Calculated results with some random noise added

We ran approximate HSE06 on one W atom in place of a host Hf atom and Si at a site normally held by Hf side by side in monoclinic HfO2 and found that its binding energy (positive if they attract) (Si_Hf(+1) + W_Hf(+2) → Si_Hf–W_Hf(+3)) is 0.14 eV.
When a complex of substitutional Si on the Al sublattice and substitutional Y on the Al sublattice in wurtzite AlN (P63mc) is calculated with approximate HSE06, the binding energy evaluated at the valence band's top is 0.52 eV.
When the Hf_Al-Zn_Al pair in alpha-Al2O3 is calculated with approximate HSE06 (remark: Hf_Al–Zn_Al(-2) is lower with its parts further apart; some electrons of Hf_Al(-2) may be the host's own), the binding energy (Fermi level at the conduction band's bottom) is 0 eV.
We ran approximate HSE06 on a complex of Cl on the C site and a N interstitial in 4H-SiC (remark: N_i can rearrange into a lower defect) and found that its binding energy of the complex formed via Cl_C(0) + N_i(-1) → Cl_C–N_i(-1) is 2.55 eV.
When the Ga_Zr-Mg_Zr pair in monoclinic ZrO2 (P21/c) is calculated with approximate HSE06, the fixed-charge binding energy (q = -3) is -0.03 eV.
We ran approximate HSE06 on a complex of Ca substituting for Ga and Zn substituting for Ga at nearest-neighbour separation in hexagonal GaN (remark: the host may rearrange around Ca_Ga–Zn_Ga(+1)) and found that its binding energy (positive if they attract) (Ca_Ga(+1) + Zn_Ga(0) → Ca_Ga–Zn_Ga(+1)) is 0.63 eV.
When substitutional F on the O site directly beside the F interstitial in alpha-quartz SiO2 is calculated with approximate HSE06 (remark: F_i can rearrange into a lower defect), the binding energy (positive if they attract) (F_O(-1) + F_i(-1) → F_O–F_i(-2)) is -0.67 eV.
We ran approximate HSE06 on one H atom in an interstitial position adjacent to the O monovacancy in β-Ga2O3 and found that its complex binding energy for total charge +3 is -0.59 eV.